Calculated results with some random noise added

{"compound": "4H-silicon carbide", "system": "chlorine-phosphorus pair (Cl_{C}–P_{C})", "method": "approximate HSE06", "remark": "Cl_C–P_C(+4) may not be converged", "transition level below conduction band (+4/+3) [eV]": 2.16}
{"compound": "α-alumina", "system": "hafnium-hydrogen pair (Hf_{Al}–H_{i})", "method": "approximate HSE06", "transition level below conduction band (+2/0) [eV]": 3.6}
{"compound": "β-Ga2O3", "space_group": "C2/m", "system": "C on O's site next to a vacancy of O", "method": "approximate HSE06", "transition level below conduction band (+2/0) [eV]": 1.08}
{"compound": "wurtzite gallium nitride", "system": "aluminum-cadmium pair (Al_{Ga}–Cd_{Ga})", "method": "approximate HSE06", "transition level below conduction band (0/-1) [eV]": 2.54}